Surrogate-model predictions for materials that may not exist (not simulated directly).

Q: What does ML-r2SCAN+D4 give for Sc4Ag4Te7S [P-1]?
A: The estimated energy band gap is 0.63 eV.

Q: What does ML-r²SCAN give for LiAlGeS4 [I-4]?
A: The estimated energy band gap is 3.18 eV.

Q: What does ML-r2SCAN+U give for sodium scandium oxide (NaSc3O7) [C2]?
A: The estimated energy band gap is 3.67 eV.

Task: estimate the ML-r2SCAN+U result for manganese tin platinum oxide (Mn2Sn3Pt2O6) [Cm].
Answer: estimated energy band gap 0.00 eV